Predictions of a model fitted to DFT for real and hypothetical materials

Task: estimate the ML-DFT (r2SCAN) result for CaYNbV₂Pt [Cmcm].
Answer: λ at the reflectance dip 481 nm

Q: What does ML-DFT (r2SCAN) give for MnNbAlAu [F4̄3m]?
A: The λ at the reflectance dip is 525 nm.

Q: What does ML-DFT (r2SCAN) give for Sr3Al2Ga2Cu2AgPd5 [P4mm]?
A: The λ at the reflectance dip is 457 nm.

Task: estimate the ML-DFT (r2SCAN) result for Ti₂AuGa₂ [P4/mbm].
Answer: λ at the reflectance dip 524 nm

Task: estimate the ML-DFT (r2SCAN) result for TmTaTe [Pnma].
Answer: λ at the reflectance dip 495 nm

Task: estimate the ML-DFT (r2SCAN) result for La₂MgMnN [P4/mmm].
Answer: λ at the reflectance dip 590 nm

Task: estimate the ML-DFT (r2SCAN) result for CuAuSn₃ [P4̄c2].
Answer: λ at the reflectance dip 570 nm

Q: What does ML-DFT (r2SCAN) give for NbPt₅Al [P4/mmm]?
A: The λ at the reflectance dip is 586 nm.

Q: What does ML-DFT (r2SCAN) give for NbPt₃Si [P4̄m2]?
A: The λ at the reflectance dip is 531 nm.

Task: estimate the ML-DFT (r2SCAN) result for ZrNbAl2Ag2 [P-6m2].
Answer: λ at the reflectance dip 463 nm

Task: estimate the ML-r2SCAN+rVV10 result for Ac4AsS3 [Pm-3m].
Answer: λ at the reflectance dip 572 nm

Task: estimate the ML-DFT (r2SCAN) result for Tb3SnPt [I4/mmm].
Answer: λ at the reflectance dip 457 nm

Task: estimate the ML-r2SCAN+rVV10 result for LuRhGe₂ [Immm].
Answer: λ at the reflectance dip 569 nm

Task: estimate the ML-DFT (r2SCAN) result for W₂PdSr₂ [I4/mmm].
Answer: λ at the reflectance dip 508 nm

Task: estimate the ML-DFT (r2SCAN) result for CrRu3 [Cmmm].
Answer: λ at the reflectance dip 489 nm

Task: estimate the ML-DFT (r2SCAN) result for PdTi₂S₄ [Fd3̄m].
Answer: λ at the reflectance dip 455 nm

Q: What does ML-DFT (r2SCAN) give for BaPd [Fm3̄m]?
A: The λ at the reflectance dip is 544 nm.

Q: What does ML-DFT (r2SCAN) give for MgIrAuZn [Pmmm]?
A: The λ at the reflectance dip is 473 nm.

Task: estimate the ML-DFT (r2SCAN) result for Mg2IrGe2 [C2/m].
Answer: λ at the reflectance dip 519 nm

Q: What does ML-DFT (r2SCAN) give for VRu₂ [Pnma]?
A: The λ at the reflectance dip is 579 nm.

Task: estimate the ML-DFT (r2SCAN) result for Sc₂Ir₅Cu [Pbam].
Answer: λ at the reflectance dip 531 nm

Task: estimate the ML-DFT (r2SCAN) result for ZrTi₂Zn [P4/mmm].
Answer: λ at the reflectance dip 443 nm

Q: What does ML-DFT (r2SCAN) give for RhSn₂ [I4/mcm]?
A: The λ at the reflectance dip is 481 nm.

Task: estimate the ML-DFT (r2SCAN) result for Y2Pd4AgSn3 [P-4m2].
Answer: λ at the reflectance dip 447 nm